# Output of a DFT surrogate for possibly hypothetical materials (not simulated directly)

formula & space group & method & remark & predicted band gap [eV] \\
\hline
triclinic Cr7PrBa8F40 & P1 & ML-HSE06 & 4f levels left out & 5.62 \\
hexagonal BeMg2O3 & P6_1 & ML-HSE06 & - & 5.84 \\
ZrGa2Pd2Cl14 & P21/m & ML-HSE06 & - & 2.96 \\
Cs12Zn3SbBr21 & Pnma & ML-HSE06 & - & 4.12 \\
monoclinic CdGeSiO5 & C2/c & ML-HSE06 & - & 4.43 \\
Mg2SeS & R-3m & ML-DD-r²SCANH with spin-orbit coupling & - & 3.60 \\
tetragonal OsHg3TiO2F12 & P4 & ML-HSE06 & - & 1.97 \\
orthorhombic WSc2C4 & Pnma & ML-HSEsol & - & 0.00 \\